Estimated by a model fitted to DFT

At the estimated r2SCAN+rVV10 level, P4/mbm Hf3Si2(100) on I4/mmm NbPd3(001) shows an interface separation energy of 4.2 J m-2.
According to estimated r2SCAN+rVV10, Ta(110) on top of RuB2(110) (ruthenium diboride structure) (remark: this method has passed no lab check, and failed one on pairs that react) has a work of interfacial separation per unit area of 5.42 J m-2.
According to estimated r2SCAN+rVV10, P63/mmc Ho(10-11) on P-3m1 Ti2O(0001) has an interface separation energy of 3.24 J m-2.
At the estimated r2SCAN+rVV10 level, Cmc21 Sr2Nb2O7(010) on P-4m2 AlGaAs2(100) [zincblende (110)] shows an interface separation energy of 1.28 J m-2.
According to estimated r2SCAN+rVV10, Zr3Te(100) [I-4] covered by NbAs(001) [I41md] has an interface separation energy of 3.01 J m-2.
At the estimated r2SCAN+rVV10 level, MoN(10-10) [P63mc] covered by CoAl(110) [Pm-3m] shows an interface separation energy of 3.32 J m-2.
At the estimated r2SCAN+rVV10 level, Ag3AsS4(010) [Pmn21] covered by Sb(0001) [R-3m] (remark: this method failed a lab check: work of separation) shows an interface separation energy of 0.38 J m-2.
According to estimated r2SCAN+rVV10, AlN(11-20) [P63mc] covered by Pt3Si(11-1) [C2/m] (remark: this method failed a lab check: work of separation) has an interface separation energy of 2.57 J m-2.